Machine-learning estimates for known or invented materials.

ML HfSe2 on a Cr(100) electrode was studied in ML-r2SCAN+rVV10 with HSE06 band edges (remark: this method failed a lab check), where its electron barrier height equals 0.33 eV.
monolayer Bi2Te3 on ZrSiS was studied in ML-r2SCAN+rVV10 with HSE06 band edges (remark: this method failed a lab check), where its electron barrier height equals -0.26 eV.
Within ML-r2SCAN+rVV10 with HSE06 band edges, ML InSe on a W(110) electrode (remark: this method failed a lab check) is found to have an electron barrier height of 1.05 eV.
monolayer SnO on V(110) was studied in ML-r2SCAN+rVV10 with HSE06 band edges (remark: this method failed a lab check), where its electron barrier height equals 1.65 eV.
ML PtS2 on an Os(0001) electrode was studied in ML-r2SCAN+rVV10 with HSE06 band edges (remark: this method failed a lab check), where its electron barrier height equals 1.26 eV.
monolayer α-In2Se3 (octahedral In down) on ZrC(100) was studied in ML-r2SCAN+rVV10 with HSE06 band edges (remark: this method failed a lab check), where its electron barrier height equals -0.51 eV.
ML GeS on an Ag(100) electrode was studied in ML-r2SCAN+rVV10 with HSE06 band edges (remark: this method failed a lab check), where its electron barrier height equals 0.78 eV.
Within ML-r2SCAN+rVV10 with HSE06 band edges, ML arsenene on a CoSi2(110) electrode (remark: this method failed a lab check) is found to have an electron barrier height of 0.74 eV.